Estimates, from a fitted model

For each compound: ML-estimated band gap [eV]; ML-estimated volume per atom [Å³]
LiFeGeSe4 is 1.29 23.6
Cd6Hg2AlSe12P is 1.62 26.5
Sr2CdN2 is 1.31 20.2
BaSnSe0.1S2.9 is 1.92 25.5
FeSi3.2Sn0.8P4 is 1.04 16.98
NaCuS2 (R-3m) is 1.27 19.39
Cs2NaVBr6 is 2.18 32.9
InAg1.6625Cu0.0875Sb5.75Se11 is 0.91 26.2
CsPbBr1.24Cl1.76 is 2.68 36.4
Be0.85Mg0.15Te is 2.89 23.7
Rh2TeO6 is 1.54 10.85
Bi3Al2S7I is 1.49 25.6
Sc0.3Bi0.7S2 is 1.08 23.3
BaSr2As2 is 1.63 35.5
Ga0.25In1.75Te3 (P61) is 1.13 34.8
Ga2Se1.53Te1.47 (F-43m) is 1.45 28.2
SrGa2SiS6 is 3.64 22.0
Rb2NaBiBr6 is 2.52 35.9
Na4HgAs2 is 1.17 27.8
Ag2MnGe3S8 is 2.23 21.7
Pb0.7Sn0.3Se0.8Te0.2 is 0.11 29.3
RbAs0.05P0.95PbO4 is 4.27 16.71
CsFeCrSe3 is 0.74 26.7
CrI6 is 0.68 39.7